Estimates, from a fitted model

# ML-estimated Debye temperature [K]; ML-estimated thermal conductivity λ [W/m·K]; ML-estimated isotropic shear modulus [GPa]; ML-estimated indentation hardness [gigapascals]
Na2Bi2H7C3O13: 324 0.93 20.1 1.88
Gd0.6Tb0.4PtMg: 212 13.8 32.0 3.93
Bi1.9Pb0.1Pd: 153 14.5 19.7 2.52
Nb0.9Mo0.1B2: 844 72 220 25.8
TiV2H4: 580 18.3 64 7.3
LuSn3: 181 27.7 17.7 0.98
Zr2InCo2Sb: 326 4.46 68 7.6
CNb2Mo: 444 31.3 104 7.3